Predictions of a model fitted to DFT (not calculations):

When amorphous Si76La24 oxide is calculated with ML-r2SCAN+rVV10 (remark: a learned potential made the glass), the density is 3.4 g/cm³.

When amorphous Al38.2Sr4.7O47.4N9.7 is calculated with ML-hybrid DFT (HSE06) (remark: a learned potential made the glass), the predicted gap with tail states is 4.1 eV.

We ran ML-r2SCAN+rVV10 on CrFe2Bi4W (space group P-1, #2) and found that its shear modulus is 22 GPa.

We ran ML-hybrid DFT (HSE06) on CaZn2CdPb2Se6 (space group P-1, #2) and found that its electronic permittivity is 8.

We ran ML-r2SCAN+rVV10 on Sn(110) on top of MgO(100) (remark: this method failed a lab check) and found that its work of separation is 0.4 J/m².

We ran ML-DFT (r2SCAN) on amorphous Ca23.6Si20.9O35.5N20 (remark: a learned potential made the glass) and found that its static dielectric constant is 11.

When Ba8AlInSb8 (space group P42/nmc) is calculated with ML-r2SCAN+rVV10, the shear modulus is 18 GPa.

We ran an ML model of a dielectric-dependent hybrid + spin-orbit coupling on the KTaO3/NaNb0.75Sb0.25O3 heterojunction grown on GdScO3(001) (remark: this method failed a lab check) and found that its hole barrier from the first layer into the second is 0.0 eV.

We ran ML-DFT (r2SCAN) on ZrIrCAl (space group R3m) and found that its shear modulus is 93 GPa.

When Co(0001) on Ti-ended Ti2GaC(0001) (211 MAX structure) is calculated with ML-r2SCAN+rVV10 (remark: this method failed a lab check), the work of separation is 5.1 J/m².

When the (012) Ag2CdPdSe4 surface (space group P-1, #2) is calculated with ML-DFT (r2SCAN), the adsorption energy of H2O by r2SCAN is -0.4 eV.

When NaBaB9O15 (space group R3c, #161) is calculated with ML-DFT (r2SCAN) (remark: without LO-TO splitting), the highest zone-center phonon is 1565 cm-1.